1. V5Te3O (space group P63/mcm): ML-r2SCAN meta-GGA lowest volume plasmon energy Ep 17.5 eV
2. LaPt₄Si₃ (space group P4/mmm): ML-r2SCAN meta-GGA lowest volume plasmon energy Ep 16.2 eV
3. Ba₂Mg₃AgSn₄ (space group P4̄m2): ML-r2SCAN meta-GGA lowest volume plasmon energy Ep 11.0 eV
4. Mn₃Fe₉Te₃WSe₆ (space group Pmmn): ML-r2SCAN meta-GGA lowest volume plasmon energy Ep 18.1 eV
5. ReGa₃ (space group P4₂/mnm): ML-r2SCAN meta-GGA lowest volume plasmon energy Ep 16.3 eV
6. RhAuSn₄ (space group P4/mmm): ML-r2SCAN meta-GGA lowest volume plasmon energy Ep 13.9 eV
7. RuRhCuGe (space group F4̄3m): ML-r2SCAN meta-GGA lowest volume plasmon energy Ep 19.9 eV
8. HfOs₂ (space group P6₃/mmc): ML-r2SCAN meta-GGA lowest volume plasmon energy Ep 18.2 eV
9. SrCaLa₂Cu₈ (space group Pmmm): ML-r2SCAN meta-GGA lowest volume plasmon energy Ep 10.6 eV
10. Y2Sc2NbAg5 (space group P4/mmm): ML-r2SCAN meta-GGA lowest volume plasmon energy Ep 11.5 eV
11. Y₆GaS₄ (space group Cmcm): ML-r2SCAN meta-GGA lowest volume plasmon energy Ep 15.4 eV
12. YIrB (space group P6̄m2): ML-r2SCAN meta-GGA lowest volume plasmon energy Ep 12.1 eV
13. Ca₂ZnNi₃As₄ (space group Imm2): ML-r2SCAN meta-GGA lowest volume plasmon energy Ep 16.4 eV
14. Sm₂TcAl₃ (space group P6₃/mmc): ML-r2SCAN meta-GGA lowest volume plasmon energy Ep 15.0 eV
15. Y₂CoRuAl (space group P4̄2m): ML-r2SCAN meta-GGA lowest volume plasmon energy Ep 13.8 eV
16. Mo₄USnC₂ (space group P6̄m2): ML-r2SCAN meta-GGA lowest volume plasmon energy Ep 19.1 eV